Estimates from a network trained on simulations for materials that may not exist (not calculations)

[ML-HSE06] H7 I1 Sn4 in No. 63: refractive index = 2.55
[ML-HSE06] Ca1 Mg1 S6 Th2 in No. 62: refractive index = 2.46
[ML-HSE06] Ba1 O15 Se3 V7 in No. 12: refractive index = 2.30
[ML-r2SCAN and HSE06] CuMg2O3 in C2/m: refractive index = 1.97